ML estimates for known or invented materials (not first-principles results)

* amorphous ZrO2/Hf3W interface, with 4.5 interfacial O atoms per nm²: ML-r²SCAN (remark: a learned potential made the glass) unrelaxed work of separation 3.94 J/m²
* CoGa(110) deposited on LaCuOSe(100), lattice match 2: ML-r²SCAN+rVV10 (remark: this method failed a lab check) work of separation 1.17 J/m²